Estimates for ideal, clean interfaces

According to ML-estimated r2SCAN+rVV10, a La (111)/Na2O (111) stack (remark: this method failed a lab check: a work of adhesion's change between two substrates) has a work of interfacial separation per unit area of 0.9 J/m2.
According to ML-estimated r2SCAN+rVV10, Pm-3m NiAl(110) on P6/mmm SrPd5(10-10) has an interface separation energy of 3.6 J/m2.
At the ML-estimated r2SCAN+rVV10 level, Ccce AuSn4(001) on Pm-3m CsPbF3(100) (remark: this method failed a lab check: work of separation) shows an interface separation energy of 0.4 J/m2.
At the ML-estimated r2SCAN+rVV10 level, the BaAu2P4 (001)/trigonal Si3N4 (10-10) interface shows an interface separation energy of 1.9 J/m2.